Surrogate-model predictions

compound; space group; case; method; remark; result
germanium; -; nearest-neighbor pair of an extra, interstitial C atom and Pd in place of one Ge atom; surrogate HSE06; -; reaction energy gain for Pd_Ge(0) + C_i(0) → Pd_Ge–C_i(0) 1.35 eV
θ-Al2O3; -; Te_O-V_Al pair; ML-HSE06; shallow levels aren't counted; E_C − ε(0/-1) 4 eV
zinc-blende InP; F-43m; single F interstitial as a nearest neighbour of the Cd_In substitutional defect; ML-estimated HSE06; -; neutral-state association energy 0.88 eV
α-quartz SiO2; P3221; Cd-on-Si substitution as a nearest neighbour of the Ga-on-Si substitution; ML-predicted HSE06; -; binding energy, neutral complex from neutral partners 1.29 eV
Y3Al5O12; Ia-3d; C_O–V_O complex in charge state 0, garnet; ML-HSE06; -; activation energy for migration 2.09 eV
sinoite (Si2N2O); -; Ni_Si substitutional defect directly beside C substituting for N; ML-estimated HSE06; -; Fermi-level-dependent binding energy at the valence band's top 1.62 eV
La2O3; P-3m1; Si migration by the interstitial mechanism, hexagonal, charge +2; estimated r2SCAN; -; hopping barrier for long-range diffusion 1.62 eV
HfZrO4; Pc; nearest-neighbor pair of sodium on the hafnium site and indium on the hafnium site, an ordered alloy; ML-estimated HSE06; shallow levels aren't counted; transition level above valence band (-2/-4) 1.84 eV
rock-salt MgO; -; Ba_Mg substitutional defect and Y substituting for Mg on neighbouring sites; ML-HSE06; shallow levels aren't counted; position of the +1/0 level above the VBM 6.34 eV
hafnon (HfSiO4); -; barium at a hafnium site paired with rhenium at a hafnium site; estimated HSE06; -; binding energy when E_F lies at the valence band's top -0.72 eV
zircon, ZrSiO4; -; -1 state of the Cl_O-V_O pair; surrogate r2SCAN; -; migration barrier 4.23 eV
quartz-type GeO2; -; Ti-on-Ge substitution with the W-on-Ge substitution as its nearest neighbour; estimated HSE06; -; energy gain upon Ti_Ge(0) + W_Ge(+1) → Ti_Ge–W_Ge(+1) 0.22 eV
zinc-blende GaP; -; Cu_Ga-N_i complex; surrogate HSE06; -; neutral complex dissociation energy 1.25 eV
bulk 2H-WS2; -; Ga-on-S substitution and Y on the W sublattice on neighbouring sites; ML-predicted HSE06; shallow levels aren't counted; transition level above valence band (-1/-2) 1.22 eV
Si (silicon); -; pair made of a vanadium interstitial defect and a Fe interstitial defect; surrogate HSE06; -; E_bind (neutral defects, energy cost of separating the pair) 0.74 eV
rutile SnO2; P42/mnm; complex of interstitial Fe and an extra, interstitial H atom; surrogate HSE06; -; binding energy evaluated at the conduction band's bottom 0.38 eV
InGaZnO4; P2/m; Hf-on-Zn substitution adjacent to substitutional B on the Ga site, an ordered alloy; ML-predicted HSE06; -; energy released by the reaction B_Ga(0) + Hf_Zn(+2) → B_Ga–Hf_Zn(+2) 0.3 eV
wurtzite AlN; P63mc; Ba on Al's site next to Ge on Al's site; estimated HSE06; shallow levels aren't counted; +1/0 thermodynamic level below the CBM 4.42 eV
α-GaN; -; La_Ga-O_N complex; ML-HSE06; -; Fermi-level-dependent binding energy at the valence band's top 0.37 eV
β-Si3N4; -; interstitial Fe atom with the Sc_Si substitutional defect as its nearest neighbour; surrogate HSE06; shallow levels aren't counted; transition level above valence band (0/-1) 3.71 eV
rhombohedral LaAlO3; -; 0 state of Fe on interstitial sites; ML-estimated r2SCAN; -; hopping barrier for long-range diffusion 1.25 eV
c-In2O3; -; Mg atom occupying an In site next to a Cu_i interstitial; ML-estimated HSE06; -; binding energy of the complex formed via Mg_In(-1) + Cu_i(+2) → Mg_In–Cu_i(+1) 1.36 eV
monoclinic HfO2; -; Al-on-Hf substitution and Fe substituting for Hf side by side; ML-estimated HSE06; -; equilibrium binding energy at the host's own trapped hole's level 0.18 eV
monoclinic ZrO2; -; In_Zr substitution paired with a Ti_Zr substitution; ML-HSE06; shallow levels aren't counted; thermodynamic charge transition level (0/-1) from the valence band 0.67 eV
CuAu-I ordered InGaAs2; P-4m2; substitutional niobium on the gallium sublattice next to a nickel atom at an interstitial site, an ordered alloy; ML-predicted HSE06; -; binding energy for E_F pinned at mid-gap 0.18 eV
zinc-blende ZnTe; -; Mg_i(+2); ML-estimated HSE06; -; migration barrier 0.78 eV
zinc-blende GaAs; -; Ga on As's site next to Mg on Ga's site; surrogate HSE06; -; complex binding energy for total charge -2 -0.32 eV
wurtzite BeO; -; B_Be-Na_Be complex; ML-estimated HSE06; shallow levels aren't counted; transition level above valence band (-4/-6) 9.46 eV
3C-SiC; -; Se at a site normally held by C adjacent to a single Mg atom replacing C; estimated HSE06; -; binding energy in the neutral charge state 3.22 eV
C; Fd-3m; Te at a site normally held by C and one Na atom in an interstitial position on neighbouring sites; estimated HSE06; -; binding energy (positive if they attract) (Fermi level at the valence band's top) -1.86 eV
molybdenite (MoS2); P63/mmc; complex of F substituting for S and K at a Mo site; estimated HSE06; -; neutral binding energy 2.59 eV